# Approximate values from a learned model for real and hypothetical materials (not simulated directly)

With ML-r2SCAN meta-GGA, we obtain for Sc3CrGe3 (P42/nnm) a volume per atom of 18 Å3/atom.

With ML-r2SCAN meta-GGA, we obtain for WNi₅ZrO₁₀ (#9) a θD of 492 K.

With ML-r2SCAN meta-GGA, we obtain for LaNi4C (P6/mmm) a largest local moment of 0.24 μB.

With ML-r2SCAN meta-GGA, we obtain for Ni₂MgCa₂ (#127) a solar-weighted absorptance of an optically thick sample of 37 %.

Calculations on MgH₆S₄O₁₆ (#14) with ML-r²SCAN+rVV10 shifted to the HSE06 gap yield a direct optical absorption coefficient α at λ = 589 nm of 0 per μm.

With ML-r2SCAN meta-GGA, we obtain for PInSi₂O₈ (#148) (T = 300 K) a lattice thermal conductivity at a crystallite size of 100 nm of 4 W m⁻¹ K⁻¹.

With ML-r2SCAN meta-GGA, we obtain for TiFe₄In (#216) a 633 nm reflectance of 58 %.

With ML-r²SCAN shifted to the HSE06 gap, we obtain for CuAlCr4Se8 (F-43m) a real refractive index (589 nm) of 3.9.

With ML-r²SCAN+U, we obtain for Lu2NiO5 (C2/c) a Weiss temperature θW of 10 K.

With ML-r²SCAN+rVV10 with HSE06 band edges, we obtain for the InP (110)/ZnO (10-10) heterojunction a conduction-band offset (InP minus ZnO) of 0.3 eV.

Calculations on Y₂RuLa (#63) with ML-r2SCAN meta-GGA yield a P-wave velocity VP of 3.6 km s⁻¹.

Calculations on Sc₂PCl₃ (#72) with ML-r²SCAN+U yield an estimated min. direct gap of 1.5 eV.

Calculations on ZrRh4Ir (Cmmm) with ML-r2SCAN meta-GGA yield a ρλ product along the least favorable axis of 10 ×10⁻¹⁶ Ω m².

Calculations on Sr2Mn2NiAs2O2 (I-4m2) with ML-r2SCAN meta-GGA yield a θD of 377 K.

With ML-r2SCAN meta-GGA, we obtain for VTi₂MgCa (#107) a smallest eigenvalue of the unscreened plasma frequency tensor of 1.7 eV.

With ML-r2SCAN meta-GGA, we obtain for Rh₁₁Ti (#164) a ρ_calc of 12 g/cm³.